Wherever a method is named below, the value is a machine-learned estimate of what it would give, not a calculation or measurement. Some random noise has been added.

The ML-predicted r²SCAN number for the interface segregation energy (referenced to the dopant inside the semiconductor, negative if the best interface site attracts it) of nitrogen substituting for Si placed at the Ni3Ge (Cu3Au type)-on-Si(110) interface (remark: an idealized interface) is -2.7 eV.
In this work, the interfacial segregation energy for nitrogen at a site normally held by Si at the interface that Si(001) forms with GdSi2 (ThSi2 type) (remark: an idealized interface) at the ML-predicted r²SCAN level is -2.6 eV.
For interstitial sodium where a-Lu0.8Ti0.2O1.6 meets Si(001) (remark: an idealized interface; a learned potential made the glass), we find the ML-predicted r²SCAN segregation energy (minimum dopant energy over interface sites minus its energy within the semiconductor) to be -2.5 eV.
The ML-predicted r²SCAN data give the segregation energy (negative when the best interface site is more stable than a site inside the semiconductor) for one nitrogen atom in place of a host Ge atom at the In/Ge(110) interface (remark: an idealized interface) as -1.83 eV.
The ML-predicted r²SCAN interfacial segregation energy for antimony substituting for Ge at the interface between ScNi2 and Ge(110) (remark: an idealized interface) is -1.53 eV.
We consider a single sodium interstitial at the Zr5Ge3/SiGe(001) interface (remark: an idealized interface), for which the ML-predicted r²SCAN segregation energy (minimum dopant energy over interface sites minus its energy within the semiconductor) is -1.81 eV.
With exchange and correlation described by ML-predicted r²SCAN, the interface segregation energy (referenced to the dopant inside the semiconductor, negative if the best interface site attracts it) for a single beryllium atom replacing Si at the buried interface of a-Sc2O3-covered Si3Ge(001) (remark: an idealized interface; a learned potential made the glass) is about -1.24 eV.
The table lists the ML-predicted r²SCAN segregation energy per atom (most stable interface position minus a position inside the semiconductor) for substitutional arsenic at the a-Ca0.8Ge0.2O1.2/SiGe(001) interface (remark: an idealized interface; a learned potential made the glass) as -0.1 eV.
Applied to ZrGe on Si(001) with phosphorus substituting for Si at the interface (remark: an idealized interface), ML-predicted r²SCAN gives the segregation energy per atom (most stable interface position minus a position inside the semiconductor) as -1.7 eV.
Turning to an interstitial titanium atom at the buried interface of In (body-centred tetragonal)-covered SiGe(001) (remark: an idealized interface), the ML-predicted r²SCAN minimum segregation energy (interface minus semiconductor interior, at the most favourable site) amounts to -1.32 eV.
